In place of calculations or measurements, all entries below give a machine-learned model's estimate of what the named method would yield. Some random noise has been added.

If ML-estimated r2SCAN+rVV10 is used for Tl(0001) on Si2N2O(110) (sinoite structure) with S at a coverage of 1.40 ML between them (remark: this method failed its lab check), the resulting film-substrate work of separation (including relaxation, with the impurity remaining on the surface where it is more stable) is 1.0 J/m².
For the complex formed when a single Au interstitial joins a vacancy decorated with four Te on adjacent substitutional sites in silicon, the ML-estimated HSE06 attachment energy (one extra neutral interstitial joining a neutral cluster, positive if bound) is 1.1 eV.
The ML-estimated HSE06 prediction for the pairing energy (isolated neutral defects minus neutral pair, positive if bound) of one S atom in an interstitial position as a nearest neighbour of Te on the Ge sublattice in germanium is 0.6 eV.
Turning to the Mn_i defect at the NbGe2/Si(111) interface (remark: an idealized interface), the ML-estimated r2SCAN minimum segregation energy (interface minus semiconductor interior, at the most favourable site) amounts to -2.19 eV.
If ML-estimated r2SCAN is used for a film of Pt(111) on corundum-type In2O3(11-20) with an amount of H equivalent to 1/4 ML at the interface (remark: not checked against measurements), the resulting relaxed work of adhesion is about 0.9 J/m2.
The ML-estimated r2SCAN+rVV10 value of the relaxed adhesion energy (work per area to split the interface, minimized over which surface keeps the impurity) for the Ca(001)/B-ended aluminium diboride-type ZrB2(0001) interface after the addition of O at an areal density of 13.5 nm^-2 (remark: this method has passed no lab check, and failed one on pairs that react) is 0.5 J/m².
If you need the defect-pair binding energy (all species neutral, positive for attraction) for the As_O substitutional defect and an extra Fe atom between lattice sites in adjacent positions in the LaAlO3 lattice, ML-estimated HSE06 gives 3.2 eV.
The ML-estimated r2SCAN functional places the minimum segregation energy (interface minus semiconductor interior, at the most favourable site) for Be occupying one Si site placed at the amorphous Dy2O3-on-SiGe(001) interface (remark: an idealized interface; a learned potential made the glass) at about -1.47 eV.
For the Te-on-Ge substitution in the first coordination shell of a single Be atom replacing Ge in Ge, the association energy (energy released on pairing, with all species neutral) expected from ML-estimated HSE06 is 1.78 eV.
What does ML-estimated HSE06 give for the neutral-state binding energy of Zn substituting for B next to an empty N lattice site in bulk hexagonal BN? 6.12 eV.
According to ML-estimated HSE06, the defect binding energy (pair and separate parts all uncharged, positive means bound) for the Zn vacancy next to the Bi-on-S substitution in zinc-blende ZnS equals 2.2 eV.
Within ML-estimated HSE06, the binding energy (neutral pair relative to its separate neutral parts, positive if bound) for interstitial B next to Ag on the Ti sublattice in SrTiO3 comes to 5.78 eV.
Note that the ML-estimated HSE06 neutral-state binding energy for a defect pair in Ge with one Zr atom in an interstitial position next to In occupying one Ge site is 1.63 eV.
The ML-estimated r2SCAN+rVV10 prediction for the relaxed adhesion energy (work per area to split the interface, minimized over which surface keeps the impurity) of Pd(111) on corundum-type In2O3(11-20) with C at an areal density of 4.4 nm^-2 between them (remark: this method failed a lab check: a work of adhesion's change between two substrates) is about 1.61 J/m2.
Question: For Sn(100) bonded to MoSi-ended Mo3Si(001) (A15 structure) with Cl at 1.30 monolayer coverage in between (remark: this method has passed no lab check, and failed one on pairs that react), what is the relaxed separation work (lower of the values for leaving the impurity on the film or on the substrate) in ML-estimated r2SCAN+rVV10? Answer: 1.42 J/m2.
For In at a site normally held by Si in the interfacial region of Ni (fcc)/SiGe(110) (remark: an idealized interface), the interface segregation energy (lowest-energy interface site minus semiconductor bulk site) at the ML-estimated r2SCAN level of theory is -0.53 eV.
For the Ni(111)/ZrO2(111) (baddeleyite structure) stack with an amount of P equivalent to 0.40 ML between the layers (remark: this method failed a lab check: a work of adhesion's change between two substrates), the interfacial work of separation (both surfaces relaxed, impurity retained by the one that binds it more strongly) at the ML-estimated r2SCAN+rVV10 level of theory is 0.4 J/m2.
